Estimates, from a fitted model

# ML-estimated band gap [eV]; ML-estimated polycrystalline shear modulus [GPa]
Ge2Cu4RuI6O4 | 1.75, 14
GeNaS5Ta | 1.73, 17
CuHgPrS3 | 1.83, 27
Cs2.94Rb0.06Sb2I9 (P-3m1) | 2.00, 6.5
Sr2BiSiO6 (P21/c) | 2.76, 54
Ti0.7CdC0.3N2 | 2.27, 40
Zn0.39Mn0.61Ga2Se4 | 2.45, 22
Cu0.63Mg0.37O | 1.12, 64
BaCoN3 | 1.01, 25
Cu1.85Zn0.825Mn0.275SnS4.1 | 1.56, 27
Rb1.96K0.04As3 | 0.93, 9
K2LaI5 | 3.70, 6.9
Ga2.4Al0.6AsP2 | 2.17, 50
Zn0.97Ba0.03Se | 2.67, 27
P4PtSn4 | 0.70, 44
MnS0.15Se0.85 | 2.70, 19